Estimates, from a fitted model

Columns: ML-estimated C44 [GPa]; ML-estimated formation enthalpy [eV/atom]; ML-estimated volume per atom [Å³ per atom]
Na$_6$Ho$_2$Pt$_3$Br$_{24}$ is 6.9 -1.24 30.6
VMo is 50 -0.12 14.55
LuRh3 is 100 -0.56 15.84
Mn$_{2.32}$Ni$_{0.08}$Ga is 78 -0.19 13.50
Hg0.8Ru0.2 is 21 0.08 21.9
MnBiPt is 31 -0.34 21.2